Neural-network predictions for real and hypothetical materials:

TlYF6 (space group C2/m); ML-r2SCAN+U+rVV10; hole mass: 3 m_0
Ca5Ta4O15 (space group P-3m1); ML-r²SCAN; hole mass: 3.0 m_0
RaCa5TiSe2O12 (space group P21/c); ML-r²SCAN; hole mass: 4 m_0
CoPbCsCl5 (space group C2/c); ML-r2SCAN+U+rVV10; hole mass: 2.0 m_0